* nalipoite (NaLi2PO4), (112) facet, from the bulk band edges: ML-r2SCAN ionisation energy 6.25 eV
* PdIr5 (space group P4/mmm, No. 123): ML-r2SCAN estimated band gap 0.00 eV
* Li2Ni19Ge6O32 (space group C2/m, No. 12): ML-r2SCAN formation energy -1.48 eV/atom
* K2NaY3C6O18 (space group P1, No. 1): ML-HSE06 estimated band gap 6.71 eV
* C20H18F4N2NiO6 (space group P-1, No. 2): ML-r2SCAN+rVV10 shear modulus 7.6 GPa
* CsCdInBr6 (space group P312, No. 149), (10-11) facet: ML-r2SCAN+rVV10 γ_surf 0.19 J/m^2
* cadmium indium selenide (CdIn2Se4) (space group I-4, No. 82), (102) facet: an ML model of the study of adsorption in HSE06+D4 (starting from r2SCAN+rVV10's structures) HSE06+D4 adsorption energy of oxygen 2.12 eV
* FeSi26C27 (space group F-43m, No. 216): ML-r2SCAN B_0 227 GPa